At the ML-r2SCAN+rVV10 with HSE06 band edges level, a Co₂MnSi(211)/CaO(100) Schottky contact (remark: this method failed a lab check) shows an electron barrier height of 1.90 eV. According to ML-r2SCAN+rVV10 with HSE06 band edges, P63/mmc Ta2AlC(0001) on Pnma YCrO3(100) (remark: this method failed a lab check) has an electron barrier height of 1.46 eV. According to ML-r2SCAN+rVV10 with HSE06 band edges, Fm-3m Co2MnSi(111) on F-43m InAs(110) (remark: this method failed a lab check) has an electron barrier height of -0.41 eV. According to ML-r2SCAN+rVV10 with HSE06 band edges, a RhSi(111)/CrN(100) Schottky contact (remark: this method failed a lab check) has an electron barrier height of 0.46 eV. According to ML-r2SCAN+rVV10 with HSE06 band edges, a Ti₂GaN(0001)/AlSb(100) Schottky contact, coincidence cell 2 (remark: this method failed a lab check) has an electron barrier height of 1.04 eV. At the ML-r2SCAN+rVV10 with HSE06 band edges level, a HfSi₂(010)/GaSb(110) Schottky contact (remark: this method failed a lab check) shows an electron barrier height of 0.60 eV. According to ML-r2SCAN+rVV10 with HSE06 band edges, P42/mnm IrO2(110) on P42/mnm SnO2(100), fit 2 (remark: this method failed a lab check) has an electron barrier height of 0.39 eV. According to ML-r2SCAN+rVV10 with HSE06 band edges, a Be(0001)/TlBiTe₂(10-14) Schottky contact (remark: this method failed a lab check) has an electron barrier height of -0.27 eV. According to ML-r2SCAN+rVV10 with HSE06 band edges, a Ni₃Ge(110)/InGaP₂(112) [zincblende (110)] Schottky contact (remark: this method failed a lab check) has an electron barrier height of 0.97 eV. According to ML-r2SCAN+rVV10 with HSE06 band edges, a Pd₂B(110)/YScO₃(110) Schottky contact (remark: this method failed a lab check) has an electron barrier height of 3.42 eV. At the ML-r2SCAN+rVV10 with HSE06 band edges level, a Ti₃B₄(001)/CdSiAs₂(110) Schottky contact (remark: this method failed a lab check) shows an electron barrier height of 0.73 eV. At the ML-r2SCAN+rVV10 with HSE06 band edges level, a TiTe₂(0001)/KH(100) Schottky contact (remark: this method failed a lab check) shows an electron barrier height of 3.97 eV. At the ML-r2SCAN+rVV10 with HSE06 band edges level, P63/mmc Ti2AlC(0001) on R-3c AlF3(10-14) (remark: this method failed a lab check) shows an electron barrier height of 2.91 eV. At the ML-r2SCAN+rVV10 with HSE06 band edges level, a FeNi(101)/CaO(100) Schottky contact (remark: this method failed a lab check) shows an electron barrier height of 2.23 eV. At the ML-r2SCAN+rVV10 with HSE06 band edges level, an Ir₂P(110)/monoclinic HfZrO₄(102) [ferroelectric hafnia (210)] Schottky contact (remark: this method failed a lab check) shows an electron barrier height of 2.47 eV. At the ML-r2SCAN+rVV10 with HSE06 band edges level, a Ti₂AlC(0001)/HfS₂(0001) Schottky contact (remark: this method failed a lab check) shows an electron barrier height of 0.20 eV. At the ML-r2SCAN+rVV10 with HSE06 band edges level, a Cs(110)/CaNb₂O₆(100) Schottky contact (remark: this method failed a lab check) shows an electron barrier height of 0.86 eV. According to ML-r2SCAN+rVV10 with HSE06 band edges, Pm-3m Sr3SnO(110) on Fd-3m Gd2Ti2O7(100) (remark: this method failed a lab check; 4f levels left out) has an electron barrier height of 0.51 eV. At the ML-r2SCAN+rVV10 with HSE06 band edges level, a Zr₂InN(0001)/Al₅C₃N(0001) Schottky contact (remark: this method failed a lab check) shows an electron barrier height of 0.32 eV. According to ML-r2SCAN+rVV10 with HSE06 band edges, a PrMg(110)/Ho₂O₂Se(01-11) Schottky contact (remark: this method failed a lab check; 4f levels left out) has an electron barrier height of 0.62 eV. At the ML-r2SCAN+rVV10 with HSE06 band edges level, a Nb(100)/ZnAl₂Se₄(100) Schottky contact (remark: this method failed a lab check) shows an electron barrier height of 1.46 eV. According to ML-r2SCAN+rVV10 with HSE06 band edges, a PrCd(110)/InSb(110) Schottky contact (remark: this method failed a lab check; 4f levels left out) has an electron barrier height of -0.27 eV. According to ML-r2SCAN+rVV10 with HSE06 band edges, I4/mcm Mo2B(211) on P21/m TiS3(001) (remark: this method failed a lab check) has an electron barrier height of 0.12 eV. According to ML-r2SCAN+rVV10 with HSE06 band edges, I4/mcm CuAl2(110) on Fm-3m PrN(100) (remark: this method failed a lab check; 4f levels left out) has an electron barrier height of -0.52 eV.